Neural-network predictions for known or invented materials

When η-carbide-type Ti3Cu3O is calculated with ML-r2SCAN, the estimated VBM–CBM gap is 0.00 eV. We ran ML-r2SCAN on BaLaRuIn2 (P4/mmm, No. 123) and found that its estimated VBM–CBM gap is 0.00 eV. When Ti4NiCo3 (P4/mmm) is calculated with ML-r2SCAN, the estimated VBM–CBM gap is 0.00 eV. When Ga2OsO5 (R-3m, No. 166) is calculated with ML-r2SCAN, the estimated VBM–CBM gap is 0.05 eV. We ran ML-PBEsol on FeAlGe (I4mm, No. 107) and found that its estimated VBM–CBM gap is 0.00 eV. We ran ML-r2SCAN on ZrZnCd2Po2P12 (I4mm, No. 107) and found that its estimated VBM–CBM gap is 0.19 eV. When Li4CdIn2GeTe2Se6 (P2, No. 3) is calculated with ML-r2SCAN, the estimated VBM–CBM gap is 1.65 eV. When Rb6RaBr8 (Fm-3m) is calculated with ML-r2SCAN+rVV10, the estimated VBM–CBM gap is 4.86 eV. When Li2TiZn4Ni8Sb (I-4m2, No. 119) is calculated with ML-vdW-DF-cx, the estimated VBM–CBM gap is 0.00 eV. We ran ML-r2SCAN on Sn2In5 (P63/mmc, No. 194) and found that its estimated VBM–CBM gap is 0.00 eV. We ran ML-r2SCAN on Li4Mg3CdZn4Al4S16 (I-4, No. 82) and found that its estimated VBM–CBM gap is 3.64 eV. We ran ML-r2SCAN+rVV10 on Ca3LaAs3 (P213, No. 198) and found that its estimated VBM–CBM gap is 1.40 eV. When Sr2In3Sn (Cm, No. 8) is calculated with ML-r2SCAN, the estimated VBM–CBM gap is 0.00 eV. When YLa3Al2 (Pmc21) is calculated with ML-r2SCAN, the estimated VBM–CBM gap is 0.00 eV. We ran ML-r2SCAN+U on BaRaW2F12 (P21/c, No. 14) and found that its estimated VBM–CBM gap is 2.42 eV. We ran ML-r2SCAN+U on FeSc3S6 (Ibca, No. 73) and found that its estimated VBM–CBM gap is 0.96 eV.